Estimated by a model fitted to DFT

formula & symmetry & case & method & remark & result \\
\hline
wurtzite aluminum nitride & - & pair made of titanium incorporated on the aluminum sublattice and carbon incorporated on the aluminum sublattice & estimated HSE & shallow levels aren't counted & (0/-) acceptor level below the conduction band 1.57 eV \\
wurtzite BeO & P63mc & Ca on Be's site next to Na on Be's site & ML-predicted HSE & shallow levels aren't counted & (0/-) acceptor level below the conduction band 8 eV \\
hafnon (hafnium orthosilicate) & - & pair made of boron incorporated on the hafnium sublattice and arsenic incorporated on the oxygen sublattice & surrogate HSE & shallow levels aren't counted & (0/-) acceptor level below the conduction band 3.88 eV \\
wurtzite zinc(II) oxide & - & pair made of tin incorporated on the zinc sublattice and niobium incorporated on the zinc sublattice & estimated HSE & shallow levels aren't counted & (4+/3+) transition level below the conduction band 1.41 eV \\
hafnia & Pca2_1, #29 & pair made of interstitial oxygen and magnesium incorporated on the hafnium sublattice & ML-predicted HSE & shallow levels aren't counted & (2-/4-) transition level below the conduction band 3.36 eV \\
beta-gallium(III) oxide & C2/m, #12 & pair made of zirconium incorporated on the gallium sublattice and sodium incorporated on the gallium sublattice & ML-estimated HSE & shallow levels aren't counted & (0/-) acceptor level below the conduction band 3.16 eV \\
4H-silicon carbide & P6_3mc, #186 & pair made of sulfur incorporated on the carbon sublattice and sulfur incorporated on the carbon sublattice & ML-HSE & shallow levels aren't counted & (4+/2+) transition level below the conduction band 1.63 eV \\
quartz (silicon dioxide) & P3_221, #154 & pair made of antimony incorporated on the silicon sublattice and nitrogen incorporated on the oxygen sublattice & ML-predicted HSE & shallow levels aren't counted & donor ionization energy (+/0) 6.09 eV \\
hexagonal boron nitride & - & pair made of silicon incorporated on the nitrogen sublattice and indium incorporated on the boron sublattice & surrogate HSE & shallow levels aren't counted & (0/-) acceptor level below the conduction band 2.4 eV \\
zinc blende gallium antimonide & - & pair made of tellurium incorporated on the antimony sublattice and tin incorporated on the gallium sublattice & ML-HSE & shallow levels aren't counted & (2+/0) transition level below the conduction band 0.23 eV \\
corundum (aluminum oxide) & - & pair made of an iron interstitial defect and a beryllium interstitial defect & ML-estimated HSE & shallow levels aren't counted & (5+/4+) transition level below the conduction band 7.17 eV \\
rhombohedral LAO & R-3c, #167 & pair made of barium incorporated on the aluminum sublattice and boron incorporated on the lanthanum sublattice & surrogate HSE & shallow levels aren't counted & (3+/2+) triple donor level below the conduction band 5.13 eV \\